## InGaSe (space group Cmcm)
ML-r²SCAN+rVV10 results
formation energy: -0.35 eV/atom